These calculated values have been blurred a little, so none is exact.

As for Ga- or In-site Sc at the In₀.₂₅Ga₀.₇₅As-on-GaAs(001) interface (1.56×10¹⁴ per cm²), the energy of partitioning from GaAs into In₀.₂₅Ga₀.₇₅As with approximate HSE06 comes out at about -0.35 eV.
In the approximate r2SCAN description of Al- or Ga-site Sn at the AlN-on-GaN(0001) interface (2.85×10¹⁴ per cm²), the energy of partitioning from GaN into AlN is 0.46 eV.
Within the approximate r2SCAN approximation, the E(impurity in Ge) − E(impurity in Si) for Ga incorporated on Ge or Si sites at the boundary between the Ge layer and the underlying Si(001) (1.69×10¹⁴ per cm²) takes the value -0.63 eV.
Note that the approximate r2SCAN energy of partitioning from GaN into Al₀.₂₅Ga₀.₇₅N for Sc in place of Al or Ga at the interface of Al0.25Ga0.75N on GaN(0001) (2.85×10¹⁴ per cm²) is about -0.05 eV.
With exchange and correlation described by approximate HSE06, the energy of partitioning from GaN into Al₀.₂₅Ga₀.₇₅N for In in place of Al or Ga at the interface of Al0.25Ga0.75N on GaN(0001) (2.85×10¹⁴ per cm²) is about -0.13 eV.
For the energy of partitioning from In₀.₅Ga₀.₅P into In₀.₅Al₀.₅P of an interfacial Si impurity occupying the Al, Ga or In site in the In₀.₅Al₀.₅P-on-In₀.₅Ga₀.₅P(001) heterostructure (1.55×10¹⁴ per cm²), approximate r2SCAN yields about 0.26 eV.
If you need the energy of partitioning from GaN into In₀.₂₅Ga₀.₇₅N for Sb in place of N at the interface of In0.25Ga0.75N on GaN(0001) (2.85×10¹⁴ per cm²), approximate r2SCAN gives about -0.5 eV.
The approximate HSE06 partitioning energy (bulk GaAs minus bulk Ge) for the Li interstitial at the interface between GaAs and the Ge(110) substrate (1.46×10¹⁴ per cm²) is 0.14 eV.
Approximate HSE06 predicts the E(impurity in Ge) − E(impurity in Si) for Al incorporated on Ge or Si sites at the boundary between the Ge layer and the underlying Si(110) (1.59×10¹⁴ per cm²) to be -0.66 eV.
The approximate r2SCAN E(impurity in Ge) − E(impurity in Si) for Li in an interfacial interstitial site of the Ge-on-Si(110) heterostructure (1.59×10¹⁴ per cm²) is about -0.15 eV.
For H as an interstitial at the interface of In0.5Al0.5P on In0.5Ga0.5P(001) (1.55×10¹⁴ per cm²), the energy of partitioning from In₀.₅Ga₀.₅P into In₀.₅Al₀.₅P expected from approximate r2SCAN is 0.1 eV.
[approximate HSE06] The partitioning energy (bulk Si₀.₅Ge₀.₅ minus bulk Si) for B_Ge or B_Si at the Si₀.₅Ge₀.₅/Si(111) interface (1.95×10¹⁴ per cm²) (remark: the alloy is an ordered stand-in) is about -0.44 eV.
